Estimates for ideal, clean interfaces

crystal, method, remark, work per unit area to separate the interface into two free surfaces [J/m2]
R3̄c Ni₃C(011̄2) deposited on Cmcm TlI(010), ML-r2SCAN+rVV10, this method failed a lab check: work of separation, 1.59
Im3̄m Li(100) deposited on Cmcm ScSi(001), ML-r2SCAN+rVV10, -, 1.54
Pm3̄m LaSn₃(110) deposited on Fm3̄m Cu(111), ML-r2SCAN+rVV10, -, 1.95
P63/mmc MoTe2(0001) on 6H SiC(0001)B, ML-r2SCAN+rVV10, -, 0.69
Pmmn CuTe(001) deposited on P6₃/mmc Ti(0001), ML-r2SCAN+rVV10, -, 2.13
P6₃/mmc BaNiO₃(112̄0) deposited on Immm Li₂PdO₂(001), ML-r2SCAN+rVV10, -, 0.81
I4/mmm WSi₂(101) deposited on I4/mmm Gd₂BiO₂(103), ML-r2SCAN+rVV10, -, 1.74
Pm3̄m LaMg(110) deposited on P6₃/mmc Ti₂GaC(0001), ML-r2SCAN+rVV10, -, 2.66
Fm-3m Cs2TeCl6(110) on F-43m BN(100), ML-r2SCAN+rVV10, -, 0.29
Fm-3m Rh(111) on P41212 TeO2(101), ML-r2SCAN+rVV10, this method failed a lab check: work of separation, 1.24
P3̄m1 Pr₂O₂S(0001) deposited on P3̄m1 Hf₂N₂S(011̄1), ML-r2SCAN+rVV10, -, 1.15
Pm3̄m ErMg(111) deposited on Pm3̄m VRh₃(100), ML-r2SCAN+rVV10, -, 4.02
P6/mmm YSi₂(101̄1) deposited on P6₃/mmc Mg(101̄0), ML-r2SCAN+rVV10, -, 1.48
P21/c Co2Al9(001) on I4/mmm NbGa3(001), ML-r2SCAN+rVV10, -, 3.62
P4/mmm TaRu(110) deposited on C2/m As₂Te₃(001), ML-r2SCAN+rVV10, this method failed a lab check: work of separation, 2.75
P4/nmm HfSiS(001) deposited on Cmcm ZrSi₂(001), ML-r2SCAN+rVV10, -, 0.8
P-31m Ta2N(0001) on P63/mmc Re(10-10), ML-r2SCAN+rVV10, -, 6.53
P4₂/mnm IrO₂(110) deposited on Fm3̄m ErAs(100), ML-r2SCAN+rVV10, -, 2.3
P6₃/mcm Nb₅N₆(101̄0) deposited on Fm3̄m Rh(100), ML-r2SCAN+rVV10, -, 4.67
Fm3̄m Fe₃Al(111) deposited on F4̄3m GaAs(111)A, ML-r2SCAN+rVV10, this method failed a lab check: work of separation, 2.68
Fd3̄m Mg₂GeO₄(110) deposited on P4̄m2 AlInAs₂(100) [zincblende (110)], ML-r2SCAN+rVV10, -, 2.27
Fm3̄m Au(110) deposited on Cmcm CsCuO(110), ML-r2SCAN+rVV10, this method failed a lab check: work of separation, 0.53
Fm3̄m TiN(100) deposited on Fm3̄m ScN(100), ML-r2SCAN+rVV10, this method failed a lab check: work of separation, 0.9
Pm3̄m NbRh₃(110) deposited on I4/m Nb₅Se₄(110), ML-r2SCAN+rVV10, -, 2.51